Surrogate-model predictions

Fd-3m LiZn(110) on Pnnm RuSb2(010) was studied in estimated r2SCAN+rVV10 (remark: this method failed a lab check: work of separation), where its work of separation equals 1.7 J/m².

Within estimated r2SCAN+rVV10, the Ho(0001) (P6_3/mmc)/MoTe2(0001) (P6_3/mmc) interface (remark: this method failed a lab check: work of separation) is found to have a work of separation of 1.7 J/m².

Im-3m Ta(110) on Fd-3m Si(111) was studied in estimated r2SCAN+rVV10 (remark: this method failed a lab check: work of separation), where its work of separation equals 4 J/m².

P6/mmm TaB2(10-11) on P63/mmc NbSe2(0001) was studied in estimated r2SCAN+rVV10, where its work of separation equals 1 J/m².